Estimates, from a fitted model

Working with Zn2WO4? Remember its ML-estimated formation enthalpy is -1.86 eV/atom. Working with Li₀.₈Na₀.₂CNO? Remember its ML-estimated highest zone-centre phonon frequency is 2100 cm-1. Working with MoSiS₃? Remember its ML-estimated thermal conductivity κ is 7.3 W/m·K. Working with Ca2Be3Cd4Sb6? Remember its ML-estimated thermal conductivity κ is 1.11 W/m·K.